{"formula": "orthorhombic HfZr₂Ni₄Si₄", "sg": "Immm", "xc": "ML-r²SCAN", "intraband plasma frequency [eV]": 1.71}
{"formula": "monoclinic Sr₂Rh₃Ga₅", "sg": "Cm", "xc": "ML-r²SCAN", "intraband plasma frequency [eV]": 3.27}
{"formula": "YSrAgIn", "sg": "Amm2", "xc": "ML-r²SCAN", "intraband plasma frequency [eV]": 3.11}
{"formula": "MgThPdCu", "sg": "F-43m", "xc": "ML-r²SCAN", "intraband plasma frequency [eV]": 4.77}
{"formula": "monoclinic MnPtSb₆", "sg": "C2/m", "xc": "ML-r²SCAN", "intraband plasma frequency [eV]": 2.49}
{"formula": "cubic Mg₂PtSn", "sg": "F4̄3m", "xc": "ML-r²SCAN", "intraband plasma frequency [eV]": 4.98}
{"formula": "orthorhombic Zr₂Al₄Cu₃Au", "sg": "Cmcm", "xc": "ML-r²SCAN", "intraband plasma frequency [eV]": 3.63}
{"formula": "rhombohedral TiCrCu₂Ir₂Au", "sg": "R3m", "xc": "ML-r²SCAN", "intraband plasma frequency [eV]": 2.78}
{"formula": "Ti2Nb4Al4Ga9Ag", "sg": "Fmm2", "xc": "ML-r2SCAN, from the Fermi surface", "mean plasma frequency [eV]": 2.86}
{"formula": "trigonal BaMnAsO₆", "sg": "P312", "xc": "ML-r2SCAN+U", "intraband plasma frequency [eV]": 0.66}
{"formula": "tetragonal Y₅Al₂In", "sg": "I4/mcm", "xc": "ML-r²SCAN", "intraband plasma frequency [eV]": 1.83}
{"formula": "monoclinic Li₂Fe₂SnRh₁₁", "sg": "Cm", "xc": "ML-r²SCAN", "intraband plasma frequency [eV]": 2.91}